Surrogate-model predictions

TiW (100) [bcc (100)] covered by Pd13Te3 (100) / surrogate r²SCAN+rVV10 / ideal work of separation 5.3 J m-2
PtGeSe (010) covered by Fe3Al (100) / surrogate r²SCAN+rVV10 (remark: this method failed a lab check: work of separation) / ideal work of separation 2.4 J m-2
ZrS (001) covered by Nb5N6 (10-10) / surrogate r²SCAN+rVV10 / ideal work of separation 2 J m-2
Ir (111) on a Mo-terminated A15-type Mo3Si (110) substrate / surrogate r²SCAN+rVV10 (remark: this method has passed no lab check, and failed one on pairs that react) / ideal work of separation 5.2 J m-2
Im-3m Na(110) on P4/nmm PrOCl(001) / surrogate r²SCAN+rVV10 (remark: this method failed a lab check: work of separation) / ideal work of separation 0.2 J m-2
Ca4P2O (110) covered by WC (10-10) / surrogate r²SCAN+rVV10 (remark: this method failed a lab check: work of separation) / ideal work of separation 1.1 J m-2
Ibam SiS2(100) on P63/mmc InSe(0001) / surrogate r²SCAN+rVV10 / ideal work of separation 0.1 J m-2
Li3P (0001) covered by Ge2As2Te5 (0001) / surrogate r²SCAN+rVV10 / ideal work of separation 0.6 J m-2
OsAs2 (101) covered by SnF4 (001) / surrogate r²SCAN+rVV10 / ideal work of separation 0.6 J m-2
Im-3m Fe(100) on Fm-3m HfN(100) / surrogate r²SCAN+rVV10 / ideal work of separation 2.8 J m-2
Pm-3m TiTc(111) on Im-3m Mo(110) / surrogate r²SCAN+rVV10 / ideal work of separation 5 J m-2
FeNi (001) covered by PrB6 (111) / surrogate r²SCAN+rVV10 / ideal work of separation 3 J m-2
Co2Si (100) covered by PdGe (011) / surrogate r²SCAN+rVV10 / ideal work of separation 3.3 J m-2
Sc2Si2O7 (110) covered by NiTe2 (0001) / surrogate r²SCAN+rVV10 (remark: this method failed a lab check: work of separation) / ideal work of separation 0.4 J m-2
Ta2Se3 (10-1) covered by Mo3Ge (100) / surrogate r²SCAN+rVV10 / ideal work of separation 1.7 J m-2
Cd (0001) on a rutile-type OsO2 (101) substrate / surrogate r²SCAN+rVV10 (remark: this method has passed no lab check, and failed one on pairs that react) / ideal work of separation 1.2 J m-2
Pm-3m AuZn(110) on Im-3m Cs(100) / surrogate r²SCAN+rVV10 / ideal work of separation 1 J m-2
Co2Al9 (101) covered by Nb2GaC (0001) / surrogate r²SCAN+rVV10 / ideal work of separation 4.4 J m-2
Y2Ti2O7 (110) covered by AuSn (10-11) / surrogate r²SCAN+rVV10 (remark: this method failed a lab check: work of separation) / ideal work of separation 0.7 J m-2
Ag (100) covered by TmIn3 (100) / surrogate r²SCAN+rVV10 / ideal work of separation 2 J m-2
Ag2GeS3 (010) covered by hexagonal La (0001) / surrogate r²SCAN+rVV10 (remark: this method failed a lab check: work of separation) / ideal work of separation 2.7 J m-2
Fddd Sc2S3(001) on F-43m CdS(110) / surrogate r²SCAN+rVV10 / ideal work of separation 0.6 J m-2
Pm-3m CoAl(110) on R-3m PtCoO2(11-20) / surrogate r²SCAN+rVV10 / ideal work of separation 3 J m-2
Gd3GaO6 (110) covered by K2HgO2 (001) / surrogate r²SCAN+rVV10 / ideal work of separation 0.9 J m-2
SrMg (111) covered by MgCu2 (100) / surrogate r²SCAN+rVV10 / ideal work of separation 2 J m-2
GeS (100) covered by LaPb3 (100) / surrogate r²SCAN+rVV10 (remark: this method failed a lab check: work of separation) / ideal work of separation 0.9 J m-2
Pd3Sn (111) covered by tetragonal YSi2 (001) / surrogate r²SCAN+rVV10 / ideal work of separation 2.8 J m-2
YCu5 (11-21) covered by Ga (111) / surrogate r²SCAN+rVV10 / ideal work of separation 2.7 J m-2
C2/m Ni3Sn4(20-1) on Pmmn TaNi3(010) / surrogate r²SCAN+rVV10 / ideal work of separation 3.6 J m-2
Fddd TiGe2(010) on P63/mmc Cd(0001) / surrogate r²SCAN+rVV10 / ideal work of separation 1.4 J m-2
SrTl (111) covered by Co2AlSi2 (01-11) / surrogate r²SCAN+rVV10 / ideal work of separation 1.7 J m-2
NbAs (001) covered by ScAl3 (111) / surrogate r²SCAN+rVV10 / ideal work of separation 3.6 J m-2